Estimates from a network trained on simulations for materials that may not exist.

Formula & Space group & Method & Index of refraction \\
\hline
Mn$_2$RuO$_4$ & Pnma, #62 & ML-r2SCAN+U and HSE06 & 2.58 \\
CsZn2(BO3)Cl2 & R32 & ML-r2SCAN, of the electrons alone, at long wavelengths & 1.564 \\
Ba$_2$YZn$_2$TaO$_8$ & P4/mmm, #123 & ML-HSE06 & 2.06 \\
SrZnO$_2$ & Cmcm, #63 & ML-HSE06 & 1.91 \\
Y2GaAlO6 & C2/m & ML-r2SCAN & 2.01 \\
Ni$_2$WO$_4$ & Pnma, #62 & ML-HSE06, on the structure from r2SCAN+U, of the electrons alone, at long wavelengths & 2.38 \\
Sm$_2$O$_2$(CO$_3$) & Cmcm, #63 & ML-HSE06 & 1.85 \\
BiGa(BO$_3$)$_2$ & C2, #5 & ML-PBE0, of the electrons alone, at long wavelengths & 1.73 \\
Lu$_5$Al$_3$O$_{12}$ & I2$_1$2$_1$2$_1$, #24 & ML-HSE06 & 1.85 \\
BaXeF$_8$ & Pccn, #56 & ML-r2SCAN and r2SCAN+rVV10 & 1.620 \\
Sr$_2$PtTiO$_6$ & Fm$\bar{3}$m, #225 & ML-HSE06 & 2.36 \\
Cs$_2$O$_2$ & Immm, #71 & ML-HSE06 & 1.69 \\
Ba$_3$ZnAs$_2$O$_9$ & P6$_3$/mmc, #194 & ML-r2SCAN & 1.92 \\
Cs$_2$YGaCl$_6$ & P2$_1$/c, #14 & ML-r2SCAN and r2SCAN+rVV10 & 1.75 \\
K$_2$SrV$_4$O$_{12}$ & P4/nbm, #125 & ML-r2SCAN & 1.76 \\
B$_8$H$_{10}$MnN$_{12}$ & P$\bar{1}$, #2 & ML-HSE06 & 1.77 \\